Surrogate-model predictions

tetragonal germanium dioxide (110) deposited on orthorhombic iron diselenide (001) by ML-predicted r²SCAN+rVV10 -> interface separation energy 0.44 J m-2
cubic lutetium monosulfide (100) deposited on hexagonal lanthanum fluoride selenide (101̄0) by ML-predicted r²SCAN+rVV10 (remark: this method failed a lab check: work of separation) -> interface separation energy 0.79 J m-2
palladium(111) bonded to Ca-terminated calcium zirconate (010) (orthorhombic perovskite structure) by ML-predicted r²SCAN+rVV10 (remark: this method failed a lab check: a work of adhesion's change between two substrates) -> work of interfacial separation per unit area 1.24 J m-2
tetragonal pentamolybdenum trisilicide (100) deposited on cubic iridium(110) by ML-predicted r²SCAN+rVV10 -> interface separation energy 5.43 J m-2
cubic cesium bromide (110) deposited on tetragonal Cu₂HgSiTe₄(110) by ML-predicted r²SCAN+rVV10 -> interface separation energy 0.4 J m-2
Imm2 Cu2SnTe3(010) on P63/mmc Zr(10-11) by ML-predicted r²SCAN+rVV10 -> interface separation energy 2.42 J m-2
orthorhombic Ag₃Sn(100) deposited on orthorhombic Ba₃P₄(010) by ML-predicted r²SCAN+rVV10 (remark: this method failed a lab check: work of separation) -> interface separation energy 0.86 J m-2
β-BeO₂H₂(001) deposited on cubic TbNiSb(100) by ML-predicted r²SCAN+rVV10 -> interface separation energy 1.11 J m-2